Estimated by a model fitted to DFT

At the ML-r2SCAN+rVV10 level, P4/nmm ZrS(001) covered by Pnma MoGe₂(101) shows a work of interfacial separation of 1.35 J/m^2.

At the ML-r2SCAN+rVV10 level, P4̄2₁c Pd₄S(110) covered by Fm3̄m TiN(100) shows a work of interfacial separation of 2.37 J/m^2.

At the ML-r2SCAN+rVV10 level, Amm2 KNbO₃(010) covered by Pm3̄n V₃Ge(110) (remark: this method failed a lab check: work of separation) shows a work of interfacial separation of 2.41 J/m^2.

At the ML-r2SCAN+rVV10 level, I41md NbAs(001) on P63/mmc Ho(10-10) shows a work of interfacial separation of 3.53 J/m^2.

At the ML-r2SCAN+rVV10 level, Fm3̄m CdO(100) covered by Fm3̄m LaS(100) (remark: this method failed a lab check: work of separation) shows a work of interfacial separation of 1.83 J/m^2.

According to ML-r2SCAN+rVV10, R3̄ MgPSe₃(0001) covered by P6₃/mmc Ti₃Al(0001) (remark: this method failed a lab check: work of separation) has a work of interfacial separation of 2.27 J/m^2.

According to ML-r2SCAN+rVV10, P6₃/mmc SrIn₂P₂(101̄0) covered by P4/mmm MnPt(110) (remark: this method failed a lab check: work of separation) has a work of interfacial separation of 1.76 J/m^2.

At the ML-r2SCAN+rVV10 level, Ca(001)/spinel-structured MgAl₂O₄(001) (remark: this method failed a lab check: a work of adhesion's change between two substrates) shows a work of separation (WoS) of 0.6 J/m^2.

According to ML-r2SCAN+rVV10, P63/mmc Zr(0001) on Fm-3m AcH2(111) has a work of interfacial separation of 2.06 J/m^2.

According to ML-r2SCAN+rVV10, Sc(0001)/Al-terminated 312 MAX-structured Ti₃AlC₂(0001) (remark: this method has passed no lab check, and failed one on pairs that react) has a work of separation (WoS) of 3.05 J/m^2.

According to ML-r2SCAN+rVV10, I4/mmm KAgO(110) covered by Fm3̄m Au(111) (remark: this method failed a lab check: work of separation) has a work of interfacial separation of 0.71 J/m^2.

At the ML-r2SCAN+rVV10 level, Pnma SrHfO₃(010) covered by Fm3̄m Fe₃Al(100) (remark: this method failed a lab check: work of separation) shows a work of interfacial separation of 2.03 J/m^2.

According to ML-r2SCAN+rVV10, P63/mmc Ti2GaN(0001) on R-3m Sb2Te3(0001) (remark: this method failed a lab check: work of separation) has a work of interfacial separation of 2.21 J/m^2.

According to ML-r2SCAN+rVV10, P6₃/mmc V₂AlC(101̄0) covered by Im3̄m Li(110) has a work of interfacial separation of 1.72 J/m^2.

According to ML-r2SCAN+rVV10, R3̄m Ti₅Al₂C₃(0001) covered by Fm3̄m GdSb(100) has a work of interfacial separation of 2.88 J/m^2.

According to ML-r2SCAN+rVV10, I4₁md TaP(001) covered by Cmcm TiSi₂(001) has a work of interfacial separation of 4.23 J/m^2.

At the ML-r2SCAN+rVV10 level, P4/nmm CaHCl(001) covered by Cmcm HfGe₂(001) (remark: this method failed a lab check: work of separation) shows a work of interfacial separation of 0.48 J/m^2.

According to ML-r2SCAN+rVV10, R3̄m B₆As(0001) covered by Pm3̄m SrMg(111) (remark: this method failed a lab check: work of separation) has a work of interfacial separation of 2.57 J/m^2.

According to ML-r2SCAN+rVV10, Fm3̄m NdSe(100) covered by Im3̄m Fe(111) has a work of interfacial separation of 2.17 J/m^2.

According to ML-r2SCAN+rVV10, P4̄m2 InGaAs₂(100) [zincblende (110)] covered by I4̄2d CdSnAs₂(100) has a work of interfacial separation of 0.82 J/m^2.

At the ML-r2SCAN+rVV10 level, P4₂/mnm IrO₂(101) covered by Pm3̄m NbRh₃(100) shows a work of interfacial separation of 4.59 J/m^2.

At the ML-r2SCAN+rVV10 level, P6₃/mmc Hf₂S(0001) covered by I4/mmm TaNi₂(110) shows a work of interfacial separation of 4.36 J/m^2.

At the ML-r2SCAN+rVV10 level, P4₂/nmc ZrO₂(001) covered by Im3̄m Fe(110) (remark: this method failed a lab check: work of separation) shows a work of interfacial separation of 1.78 J/m^2.

At the ML-r2SCAN+rVV10 level, Fm3̄m Rb₂O(100) covered by Fm3̄m MgO(100) shows a work of interfacial separation of 0.21 J/m^2.